formula, symmetry, theory, remark, result
RuSN4, Pbca, ML-r²SCAN+rVV10, without LO-TO splitting, highest optical phonon frequency at Γ 1817 cm⁻¹
PuGa4FeCuO10, P-1, ML-r²SCAN+U, -, hole effective mass 16 mₑ
Ge3Cd on amorphous Al2O3, -, ML-r²SCAN, a learned potential made the glass, unrelaxed work of adhesion 0.7 J/m2
a-Se0.74As0.17Ge0.09, -, ML-r²SCAN with HSE06's shift, a learned potential made the glass; this method failed a lab check, predicted band gap energy by the Tauc method 1.6 eV
Ba4TcO6, P4/mmm, ML-r²SCAN, without LO-TO splitting, highest optical phonon frequency at Γ 614 cm⁻¹
CuAlTeO6, P4_2nm, ML-r²SCAN and HSE06, -, low-frequency dielectric constant 13
CsV2Ag3S8, Imm2, ML-r²SCAN+rVV10, -, me* 5 mₑ
ordered Cd0.5Zn0.5SnAs2, I-4, ML-G0W0 with spin-orbit coupling, -, predicted electronic band gap 0.3 eV